Surrogate-model predictions

SiC, +3 state of the Fe interstitial, 4H / ML-estimated r2SCAN / migration barrier: 2.79 eV
ZrSiO4, Ge interstitial in the -2 charge state, zircon-type / ML-r2SCAN / long-range migration barrier: 0.74 eV
α-Al2O3, Cr(i) in the 0 charge state / ML-estimated r2SCAN / migration barrier: 2.92 eV
ZrO2, Pd in interstitial configuration [0], tetragonal / ML-predicted r2SCAN / migration energy: 1.35 eV
rutile TiO2, diffusing Hf interstitials in the +2 charge state / surrogate r2SCAN / hopping barrier for long-range diffusion: 1.82 eV
AlAs, +2 state of diffusing Ge interstitials, zinc-blende / estimated HSE06 / migration barrier: 1.44 eV
WSe2, Cd atom at an interstitial site in the 0 charge state, bulk 2H / estimated r2SCAN / migration energy: 1.2 eV
Mo, vacancy-assisted Zn on Mo sites (with V_Mo), bcc / estimated r2SCAN / migration energy: 1.47 eV
ZnTe (F-43m), Zr atom at an interstitial site carrying total charge +2, zinc-blende / ML-estimated r2SCAN / migration barrier: 1.42 eV
YOF (R-3m), Br migration by the interstitial mechanism, rhombohedral, charge -1 / ML-predicted r2SCAN / migration barrier: 1.26 eV
GaAs (F-43m), carbon migration by the vacancy mechanism, zinc-blende, on As's site, paired with a vacancy of As, charge +2 / ML-predicted HSE06 / hopping barrier for long-range diffusion: 2.33 eV
Sc2O3 (Ia-3), interstitial Pt atoms, q = 0, bixbyite / ML-estimated r2SCAN / migration barrier: 1.5 eV
wurtzite GaN, Mn(Ga) diffusing via V(Ga) [-3] / ML-predicted r2SCAN / migration barrier: 2.07 eV
LiTaO3 (R3c), I migration by the vacancy mechanism, rhombohedral, on O's site, paired with a vacancy of O, charge +3 / estimated r2SCAN / activation energy for migration: 2.57 eV
rhombohedral LaAlO3, interstitial Cr atoms in the +2 charge state / ML-estimated r2SCAN / migration barrier: 1.7 eV
ZnSe (F-43m), -1 state of P_i, zinc-blende / estimated r2SCAN / rate-limiting migration barrier: 0.81 eV